According to ML-r2SCAN+rVV10, AcCuTe2S2 (R3m) has a predicted bandgap of 0.05 eV.

According to ML-r2SCAN+U+rVV10, a Sr2MnO4(010) slab (P2_1/c) has a γ_surf of 0.98 J m⁻².

According to ML-DFT (r2SCAN), CuAu11 (Cmmm) has a predicted bandgap of 0.00 eV.

At the ML model of an optimally tuned hybrid with spin-orbit coupling level, Si(OH)F (P-1) shows a predicted bandgap of 10.36 eV.